A fitted model's guesses for materials that may not exist

amorphous Ti56H37C7 at 2.555 g/cm³; ML-r²SCAN+rVV10 (remark: a learned potential made the glass); Young's modulus: 176 GPa